To the reader: each result here is what a machine-learned model estimates the named functional would give, not a calculation or measurement. Some random noise has been added.

According to estimated DFT-r2SCAN, the segregation energy (negative when the best interface site is more stable than a site inside the semiconductor) for substitutional Te on the Ge site at the plane of contact between Bi and Ge(111) (remark: an idealized interface) equals -1.9 eV.
Q: What is the estimated DFT-HSE06 binding energy (energy cost of separating the pair) for neutral pair from neutral constituents for a complex of substitutional Br on the As site and substitutional vanadium on the B site in cubic boron monoarsenide (F$\bar{4}$3m)? A: 1.3 eV.
As for interstitial B at the interface of Si(100) with an overlayer of Co (remark: an idealized interface), the interface segregation energy (referenced to the dopant inside the semiconductor, negative if the best interface site attracts it) with estimated DFT-r2SCAN comes out at -3.84 eV.
According to estimated r2SCAN+rVV10, the relaxed separation energy per unit area for a film of Au(001) on Ru-terminated caesium chloride-type RuSi(111) with 3.4 atoms/nm² of O at the interface (remark: this method has passed no lab check, and failed one on pairs that react) equals 1.8 J/m2.
As for the Ge_Si substitutional defect at the CoSi$_2$/Si(110) interface (remark: an idealized interface), the segregation energy per dopant atom with estimated DFT-r2SCAN comes out at 0.2 eV.
For a system consisting of the Hf_i defect where Er$_3$Si$_5$ meets Ge(110) (remark: an idealized interface), the estimated DFT-r2SCAN segregation energy (minimum dopant energy over interface sites minus its energy within the semiconductor) is -2.7 eV.
In this work, the work of separation after relaxation for the K(110)/C-terminated ζ-Fe2N-type W$_2$C(110) junction incorporating a sheet density of 6.7e14 F atoms per cm² (remark: this method has passed no lab check, and failed one on pairs that react) at the estimated r2SCAN+rVV10 level is 0.8 J/m2.
Applied to the vacancy–phosphorus complex (V_Ca–P_Ca) in calcium fluoride (CaF2) (Fm-3m), estimated DFT-HSE06 gives the Eb for neutral defects (positive means attraction) as 6.74 eV.
